Properties predicted by machine learning.

rhombohedral YMoS3 (R3m) by ML-r2SCAN+rVV10 and r2SCAN => e⁻ polaron eff. mass 1.3 m_e
orthorhombic K2Sb6BrCl3O8 (Amm2) by ML-r2SCAN shifted to the HSE06 gap => E_onset (direct absorption, α = 10/μm) 4.0 eV
tetragonal FePd6AlP (P4) by ML-DFT (r2SCAN) => magnitude of the spin polarisation P at the Fermi energy 0 %
tetragonal MnB5Al2 (P4/mmm) by ML-DFT (r2SCAN) => total magnetic moment per atom 0.00 μB/atom
YNb3Ru4 (Pmmm) by ML-DFT (r2SCAN) => spin polarization of the density of states at the Fermi level 33 %
hexagonal CaAl2Ga (P6_3/mmc) by ML-DFT (r2SCAN) => elastic constant C13 31 GPa
cubic VZn4Co3Si2Ni4 (Fm-3m) by ML-DFT (r2SCAN) => elastic constant C11 256 GPa
monoclinic Ag3F8 (Cc) by ML-r2SCAN+U+rVV10 => longitudinal elastic wave velocity (v_l) 3.0 km s⁻¹